Surrogate-model predictions

Q: What does ML-HSE06 give for a complex of Mg in place of one Zn atom and a F atom at an interstitial site in wurtzite ZnO (remark: shallow levels aren't counted)?
A: The position of the +1/0 level above the VBM is 0.2 eV.

Q: What does ML-predicted HSE06 give for sulfur in place of one nitrogen atom next to a gallium vacancy in wurtzite GaN (P63mc) (remark: shallow levels aren't counted)?
A: The transition level above valence band (0/-1) is 1.5 eV.

Task: estimate the ML-predicted HSE06 result for the 1NN complex of the Cu interstitial with Se on the O sublattice in monoclinic HfO2 (remark: shallow levels aren't counted).
Answer: ε(+4/+2) − E_V 1.34 eV

Task: estimate the ML-predicted HSE06 result for Zr occupying one Si site with the P-on-C substitution as its nearest neighbour in 4H-SiC (remark: shallow levels aren't counted).
Answer: transition level above valence band (+1/0) 2.34 eV

Task: estimate the estimated HSE06 result for an extra, interstitial K atom beside a Sr_Al substitution in corundum (Al2O3) (remark: shallow levels aren't counted).
Answer: transition level above valence band (0/-2) 7.96 eV

Task: estimate the ML-predicted HSE06 result for titanium replacing an aluminum atom next to interstitial hydrogen in wurtzite AlN (remark: shallow levels aren't counted).
Answer: energy of the 0/-1 transition above the valence band top 4.36 eV

Q: What does surrogate HSE06 give for Fe on Hf's site next to Re on Zr's site in HfZrO4 (Pc) (an ordered alloy) (remark: shallow levels aren't counted)?
A: The transition level above valence band (+3/+2) is 0.66 eV.

Q: What does surrogate HSE06 give for La substituting for Zr paired with a single S atom replacing O at nearest-neighbour distance in monoclinic ZrO2 (remark: shallow levels aren't counted)?
A: The transition level for +1/-1 relative to the VBM is 2.19 eV.